# A fitted model's guesses for possibly hypothetical materials

| formula | symmetry | system | theory | remark | result |
|---|---|---|---|---|---|
| InxGa1−xAs (x = 0.375)/GaP1−xSbx (x = 0.3125) interface, pseudomorphic on GaP0.875Sb0.125(001) | - | - | ML-HSE06 + SOC | this method failed a lab check | valence band discontinuity ΔEv (positive if higher in In0.375Ga0.625As) -0.05 eV |
| a-Si0.7Al0.18K0.12O0.81N0.61 | - | - | ML-r2SCAN+rVV10 | a learned potential made the glass | mass density ρm 2.72 g/cc |
| Ba2Sn | Pnma | neutral Ba vacancy, Ba-rich | ML-DFT-r2SCAN | - | E_form 2.04 eV |
| Sr2Pt3InAl4 | P-4m2 | - | ML-DFT-r2SCAN | - | formation energy -0.88 eV atom⁻¹ |
| ThCu2Sn2 | P4/nmm | (112)-oriented surface | ML-DFT-r2SCAN | - | r²SCAN adsorption energy of H2O -0.95 eV |
| Ba6Ti3Te2O18 | R-3m | - | ML-DFT-r2SCAN | - | me* 2.76 m0 |
| a-S47Ge23Sb18Se12 | - | - | ML-r2SCAN+D3 | a learned potential made the glass | estimated band gap Eg excluding band-tail states 1.88 eV |
| H10C12SN2O3 | Cm | - | ML-DFT-HSE06 | - | estimated VBM–CBM gap 3.20 eV |